Predictions of a model fitted to DFT for materials that may not exist.

Crystal, Functional, Remark, Work of separation W_sep without relaxation [J/m^2]
"crystalline TiZrC2/a-ZrO2 interface, interfacial oxygen 7 nm⁻²", ML-r²SCAN, a learned potential made the glass, 3.27
crystalline Zr3Ba/a-HfO2 interface, ML-r²SCAN, a learned potential made the glass, 3.12